Surrogate-model predictions

## InGaZnO4 (P2/m), Ge on In's site next to Sn on In's site, an ordered alloy
estimated HSE06 results
binding energy for E_F pinned at the valence band's top: -0.39 eV

## diamond cubic Si (Fd-3m), Ba substituting for Si and Sn substituting for Si on neighbouring sites
surrogate HSE06 results
complex binding energy, Ba_Si(+1) + Sn_Si(0) → Ba_Si–Sn_Si(+1): 0.46 eV

## β-Si3N4, nearest-neighbour pair of Re occupying one Si site and O on the N sublattice
ML-HSE06 results
pair binding energy at total charge -1: 1.63 eV

## β-Ga2O3 (C2/m), P_O-S_O pair
surrogate HSE06 results
energy lowering upon pairing, P_O(-1) + S_O(0) → P_O–S_O(-1): 0.06 eV